Estimated by a model fitted to DFT

We ran estimated r2SCAN+rVV10 on NdSF (001) (P4/nmm) with a NbN (10-10) (P-6m2) overlayer (remark: this method failed a lab check: work of separation) and found that its work of separation (WoS) is 0.56 J/m^2.
We ran estimated r2SCAN+rVV10 on Zr3Ge (100) (P42/n) with a Gd2BiO2 (001) (I4/mmm) overlayer and found that its work of separation (WoS) is 2.91 J/m^2.
We ran estimated r2SCAN+rVV10 on KH (110) (Fm-3m) with a NiSi2 (110) (Fm-3m) overlayer (remark: this method failed a lab check: work of separation) and found that its work of separation (WoS) is 1.28 J/m^2.
When MgSe (100) (Fm-3m) with a Pt (110) (Fm-3m) overlayer is calculated with estimated r2SCAN+rVV10 (remark: this method failed a lab check: work of separation), the work of separation (WoS) is 1.74 J/m^2.